Predictions of a model fitted to DFT

1. Au in Fm-3m, dilute Ti solute: ML-r2SCAN dissolution energy from the elemental solute -1.16 eV
2. cubic W in No. 223, Mo at infinite dilution: ML-r2SCAN dissolution energy from the elemental solute 0.04 eV